Machine-learning estimates for materials that may not exist (not calculations).

Ag2SnGeS4 (space group Pmn21), Sb on Sn's site
functional: ML-r²SCAN with HSE06 band edges
remark: further charges may be stable
ε(0/+1) − Ev: 1.40 eV

Ti3BiAsO11 (space group Pn-3m, cubic), O_i
functional: ML-HSE06 hybrid DFT
remark: further charges may be stable
ε(0/+1) − Ev: 1.09 eV

MgPdPt2O6 (space group Cmmm, orthorhombic), Pd_Mg
functional: ML-HSE06 hybrid DFT
remark: further charges may be stable
ε(0/+1) − Ev: 0.61 eV

CrNiBi6O11 (space group P2_1, monoclinic), Al_Ni
functional: ML-r²SCAN with HSE06 band edges
remark: further charges may be stable
ε(0/+1) − Ev: 1.72 eV

Rb4GeSiS6 (space group Cm), Ge on Si's site
functional: ML-HSE06 hybrid DFT
remark: further charges may be stable
ε(0/+1) − Ev: 0.29 eV

InAl2N3 (space group Cmc21), S on N's site
functional: ML-HSE06 hybrid DFT
remark: further charges may be stable
ε(0/+1) − Ev: 3.42 eV

yttrium vanadate (space group Cmcm, orthorhombic), Mo_V
functional: ML-DD-RSH-CAM
remark: further charges may be stable
ε(0/+1) − Ev: 5.15 eV

CdZnSi2P4 (space group I-4), V on Cd's site
functional: ML-HSE06 hybrid DFT
remark: further charges may be stable
ε(0/+1) − Ev: 0.83 eV